Machine-learning estimates, not calculations

{"formula": "monoclinic HfO2", "sg": "P21/c", "case": "Be on Hf's site next to Zr on Hf's site", "xc": "estimated HSE06", "remark": "shallow levels aren't counted", "thermodynamic charge transition level (0/-2) from the valence band [eV]": 1.4}